Machine-learning estimates, not calculations

compound  theory  remark  interfacial work of separation [J m⁻²]
TiC(100) (Fm-3m)/Ni3Se2(10-11) (R32) junction  ML-r²SCAN+rVV10  -  1.41
PtSi(101) (Pnma)/SnTe(110) (Fm-3m) junction  ML-r²SCAN+rVV10  this method failed a lab check: work of separation  1.23
Ni3N(0001) (P6_322)/Ga2O3(100) (C2/m) junction  ML-r²SCAN+rVV10  this method failed a lab check: work of separation  1.29
NbB(010) (Cmcm)/Cu(100) (Fm-3m) junction  ML-r²SCAN+rVV10  -  3.72
Pt(100) (Fm-3m)/Ti2N(110) (P4_2/mnm) junction  ML-r²SCAN+rVV10  -  6.21
CaCrO4(100) (I4_1/amd)/Cu2MgSiS4(010) (Pmn2_1) junction  ML-r²SCAN+rVV10  -  0.64
Cu3Au(110) (Pm-3m)/YB12(110) (Fm-3m) junction  ML-r²SCAN+rVV10  -  3.17
P42/mnm MnF2(110) on Pn-3m Ag2O(110)  ML-r²SCAN+rVV10  -  0.7
MoC(10-10) (P-6m2)/HoHg(100) (Pm-3m) junction  ML-r²SCAN+rVV10  -  3.88
TiN(100) (Fm-3m)/NbRuSb(100) (F-43m) junction  ML-r²SCAN+rVV10  this method failed a lab check: work of separation  1.97
I4/mmm Mn3Ga(001) on I-42m Cu2CdGeTe4(001)  ML-r²SCAN+rVV10  this method failed a lab check: work of separation  1.9
Au(100) (Fm-3m)/RbHgF3(110) (Pm-3m) junction  ML-r²SCAN+rVV10  this method failed a lab check: work of separation  0.97
Na2S(111) (Fm-3m)/ThCu2P2(0001) (P-3m1) junction  ML-r²SCAN+rVV10  -  0.49
Pm-3m LaPd3(110) on Pnma SrSnO3(001)  ML-r²SCAN+rVV10  this method failed a lab check: work of separation  2.45
Cu(110) (Fm-3m)/GaPO4(10-10) (P3_121) junction  ML-r²SCAN+rVV10  this method failed a lab check: work of separation  0.73
Au(111) (Fm-3m)/Cu2HgSiTe4(001) (I-42m) junction  ML-r²SCAN+rVV10  this method failed a lab check: work of separation  0.99
Pa-3 PdSb2(100) on Pm-3m NbO(100)  ML-r²SCAN+rVV10  -  2.38
TaP(001) (I4_1md)/LaCuO2(11-20) (R-3m) junction  ML-r²SCAN+rVV10  this method failed a lab check: work of separation  2.54
Li3Sb(100) (Fm-3m)/Sr3GeO(010) (Pnma) junction  ML-r²SCAN+rVV10  -  1.3
Mg(0001) on Bi2O3(010) (bismite structure)  ML-r²SCAN+rVV10  this method failed a lab check: a work of adhesion's change between two substrates  0.68
Ir(110) (Fm-3m)/InN(10-10) (P6_3mc) junction  ML-r²SCAN+rVV10  this method failed a lab check: work of separation  2.92
V8N(100) (P4_2/mnm)/Co(110) (Fm-3m) junction  ML-r²SCAN+rVV10  -  5.53
HfSi2(001) (Cmcm)/Pr(0001) (P6_3/mmc) junction  ML-r²SCAN+rVV10  -  2.7
I4/mmm MoSi2(001) on P6/mmm YCu5(11-21)  ML-r²SCAN+rVV10  -  3.67